All results below come from a machine-learned surrogate that estimates what the named method would give; none is a calculation or measurement. Some random noise has been added.

The ML-estimated r2SCAN number for the interfacial segregation energy of the Mo_i defect at the interface of Ti3Sb on Si(001) (remark: an idealized interface) is about -2.2 eV.
For AlF3(11-20) (rhombohedral trifluoride structure) coated with Zn(0001), with 6.5 atoms/nm² of S at the boundary (remark: this method failed a lab check: a work of adhesion's change between two substrates), ML-estimated r2SCAN+rVV10 gives the relaxed separation work (lower of the values for leaving the impurity on the film or on the substrate) as about 0.2 J/m².
The ML-estimated r2SCAN prediction for the bulk-to-interface transfer energy (dopant energy at the best interface site minus that in the semiconductor) of the YSe/SiGe(001) heterointerface hosting one Sn atom in place of a host Si atom (remark: an idealized interface) is 0.07 eV.
For a system consisting of an extra B atom between lattice sites at the interface of SiGe(110) with an overlayer of Co (remark: an idealized interface), the ML-estimated r2SCAN best-site segregation energy is -4.3 eV.
ML-estimated r2SCAN+rVV10 interfacial work of separation (both surfaces relaxed, impurity retained by the one that binds it more strongly) for TiN(001) deposited over 8.0 atoms/nm² of C on MgTiO3(10-14) (ilmenite structure) (remark: this method failed a lab check: a work of adhesion's change between two substrates): 1.4 J/m².
Using ML-estimated r2SCAN+rVV10, we find that the relaxed interfacial work of separation for an overlayer of Ag(001) on Al-terminated Ti2AlC(0001) (211 MAX structure) with 10.3 N atoms per square nanometre at the buried interface (remark: this method has passed no lab check, and failed one on pairs that react) is 2.10 J/m².
Within ML-estimated HSE06, the binding energy (positive if they attract) (between neutral defects) for interstitial Cl next to interstitial Pt in wurtzite GaN (P63mc) comes to 2.7 eV.
We consider a H atom occupying an O lattice site next to interstitial Zr (H_O–Zr_i) in sinoite (disilicon dinitride oxide), for which the ML-estimated HSE06 Eb (neutral defects, positive if bound) is about 2.03 eV.
Density functional theory with ML-estimated HSE06 puts the E_bind (neutral defects, energy cost of separating the pair) for a complex of a gold dopant on a tin site and interstitial ruthenium in α-tin monoxide at 0.88 eV.
Next is the Cu(111)/TaSi2(0001) (C40 structure) interface after the addition of 1/4 ML of S (remark: this method has passed no lab check, and failed one on pairs that react), where ML-estimated r2SCAN+rVV10 puts the relaxed separation work at 1.70 J/m².
